* Cr₃PuY₂K₃S₁₂ [Cc, No. 9]: ML-r²SCAN+rVV10 cohesive energy Ec 4.55 eV atom⁻¹